Calculated results with some random noise added

Formula, Symmetry, Case, Theory, "Binding energy of the complex for n-type limit, E_F = E_c (positive = bound) [eV]"
HfO2, Pca21, Al on Hf's site next to La on Hf's site, approximate HSE06, 0.01